| Compound | Space group | System | Method | Remark | Result |
|---|---|---|---|---|---|
| MgMn$_2$P$_2$ | P$\bar{3}$m1 | - | ML-r2SCAN meta-GGA | - | estimated energy gap 0.77 eV |
| SrCdSe$_2$ | Pnma | (101)-oriented surface | ML-r2SCAN meta-GGA | - | VBM depth below vacuum 5.05 eV |
| SrAg$_2$SiSe$_4$ | C222$_1$ | - | ML-r²SCAN+rVV10 | - | shear modulus of elasticity 17.4 GPa |
| Hf$_3$Te | P4$_2$/n | - | ML-r2SCAN meta-GGA | - | shear modulus of elasticity 45.6 GPa |
| tetragonal double perovskite Sr$_2$CaWO$_6$ | - | - | ML-HSE06 with spin-orbit coupling where it matters, over all directions | - | effective mass of electrons 0.98 m₀ |
| MnSi deposited on a-ZrO$_2$ | - | - | ML-r2SCAN meta-GGA | a learned potential made the glass | unrelaxed work of separation 1.39 J m-2 |
| Na$_2$MgRhO$_4$ | P2/m | - | ML-HSE06 hybrid DFT | - | estimated energy gap 1.23 eV |
| β-AlGaO$_3$/β-Al$_{1.5}$In$_{0.25}$Ga$_{0.25}$O$_3$ heterostructure, strained to β-Al$_{0.75}$Ga$_{1.25}$O$_3$ ($\bar{2}$01) | - | - | an ML model of a dielectric-dependent hybrid with spin–orbit coupling | this method failed a lab check | hole barrier from β-AlGaO$_3$ into β-Al$_{1.5}$In$_{0.25}$Ga$_{0.25}$O$_3$ -0.08 eV |
| Mo$_2$Ir$_3$Zn | P4/mmm | - | ML-r2SCAN meta-GGA | - | plasma energy 6.54 eV |
| BaTiW$_{29}$Mn$_4$Ge$_2$B$_{32}$ | Cmmm | - | ML-r2SCAN meta-GGA | - | shear modulus of elasticity 152 GPa |
| Fe$_3$Tc deposited on a-HfO$_2$ | - | - | ML-r2SCAN meta-GGA | a learned potential made the glass; this method failed a lab check | effective gate work function φ$_m$,eff 4.19 eV |
| a-(Hf$_{0.79}$Si$_{0.11}$Zr$_{0.1}$)O$_2$ | - | - | ML-r²SCAN+rVV10 | a learned potential made the glass | Young's modulus (Y) 140 GPa |
| β-Al0.25In0.5Ga1.25O3/β-Al1.25In0.25Ga0.5O3 on β-AlGaO3(010) | - | - | an ML model of a dielectric-dependent hybrid with spin–orbit coupling | this method failed a lab check | hole barrier from β-Al$_{0.25}$In$_{0.5}$Ga$_{1.25}$O$_3$ into β-Al$_{1.25}$In$_{0.25}$Ga$_{0.5}$O$_3$ 0.35 eV |
| ZrC(100)/MoSSe monolayer (S side down) | - | - | ML-r²SCAN+rVV10 with HSE06 band edges | this method failed a lab check | Schottky barrier to the conduction band 0.13 eV |
| CPN$_3$ | P6$_3$/mmc | V$_{C}$ | ML-r²SCAN+rVV10 with HSE06 band edges | further charges may be stable | (+/0) level relative to the valence band maximum 0.54 eV |
| Ga$_{0.625}$Al$_{0.375}$P/Ga$_{0.375}$Al$_{0.625}$P heterostructure, strained to AlP (001) | - | - | ML-HSE06 with spin–orbit coupling | this method failed a lab check | hole barrier from Al$_{0.375}$Ga$_{0.625}$P into Al$_{0.625}$Ga$_{0.375}$P 0.16 eV |
| β-AlGa$_{0.75}$In$_{0.25}$O$_3$/β-Ga$_{1.75}$In$_{0.25}$O$_3$ heterostructure, strained to β-Al$_{0.5}$In$_{0.25}$Ga$_{1.25}$O$_3$ ($\bar{2}$01) | - | - | an ML model of a dielectric-dependent hybrid with spin–orbit coupling | this method failed a lab check | hole barrier from β-AlIn$_{0.25}$Ga$_{0.75}$O$_3$ into β-In$_{0.25}$Ga$_{1.75}$O$_3$ -0.19 eV |
| AgAl$_3$As$_2$Se$_2$ | P$\bar{4}$m2 | - | ML-r²SCAN+rVV10 | - | isotope-pure κ$_{ph}$ at T = 300 K, averaged over directions (BTE, r2SCAN) 2.58 W/m·K |
| Fm-3m Ag(100) on P63/mmc MoTe2(0001) | - | - | ML-r²SCAN+rVV10 with HSE06 band edges | this method failed a lab check | Schottky barrier to the conduction band 0.30 eV |
| NbAl2VW4O16 | P-1 | at 300 K | ML-r²SCAN+U | - | lattice thermal conductivity κ$_{pure}$ of isotopically pure material 14.4 W/m·K |
| amorphous Mg51Si49 oxide | - | - | ML-r²SCAN+rVV10 | a learned potential made the glass | Young's modulus (Y) 97 GPa |
| BaSnAs$_2$ | I4/mcm | Li$_{Ba}$ | ML-DD-RSH-CAM | further charges may be stable | acceptor ionization energy (0/−) 0.00 eV |
| a-Si$_{33.3}$Al$_5$O$_{37}$N$_{24.7}$ | - | - | ML-r2SCAN meta-GGA | a learned potential made the glass | estimated electronic gap counting tail states 3.73 eV |
| GaN–a-Nb$_{0.7}$Mg$_{0.3}$O$_{2.05}$ interface | - | - | ML-r²SCAN with hybrid band edges | a learned potential made the glass; this method failed a lab check | ΔE$_c$ (Nb$_{0.7}$Mg$_{0.3}$O$_{2.05}$ relative to GaN) 1.04 eV |